# Values estimated by a neural network for possibly hypothetical materials (not calculations)

Calculations on monoclinic Ni8Ti2Ag intermetallic [C2/m] with ML-r2SCAN yield a bare Drude plasma energy of 3.0 eV.
With ML-r2SCAN, we obtain for CaDy2Zr3N6 [C2/m] a bare Drude plasma energy of 5.0 eV.
With ML-r2SCAN, we obtain for Zr3In [Pmmn] a bare Drude plasma energy of 2.8 eV.
With ML-r2SCAN, we obtain for BaMg2Rh2Ga2 [R-3m] a bare Drude plasma energy of 4.1 eV.
With ML-r2SCAN, we obtain for rhombohedral Os3B (osmium boride) [R-3c] a bare Drude plasma energy of 4.9 eV.
Calculations on In2Ga17 [R-3m] with ML-r2SCAN yield a bare Drude plasma energy of 7.0 eV.
With ML-r2SCAN, we obtain for BaRhGaGe2 [I-4m2] a bare Drude plasma energy of 3.6 eV.
Calculations on tetragonal Ba8Sc12FeSb16Pt3 [P-4m2] with ML-r2SCAN yield a bare Drude plasma energy of 1.7 eV.
With ML-r2SCAN+U, we obtain for tetragonal Ra2CoO4 (radium cobalt oxide) [I4/mmm] a bare Drude plasma energy of 2.1 eV.
With ML-r2SCAN, we obtain for orthorhombic Ti3Bi intermetallic [C222_1] a bare Drude plasma energy of 1.7 eV.
Calculations on triclinic Fe4Al19Zr6Gd3Eu2 [P1] with ML-r2SCAN yield a bare Drude plasma energy of 1.9 eV.
With ML-r2SCAN, we obtain for ZrNi2 [Fd-3m] a bare Drude plasma energy of 3.4 eV.